At the ML-r2SCAN+rVV10 with HSE06 band edges level, tetragonal dizirconium silicide (001) deposited on trigonal tellurium (10-10) (remark: this method failed a lab check) shows an electron barrier of 0.4 eV.
At the ML-r2SCAN+rVV10 with HSE06 band edges level, tetragonal BaNb7O9 (001) deposited on cubic carbon (111) (remark: this method failed a lab check) shows an electron barrier of 4.1 eV.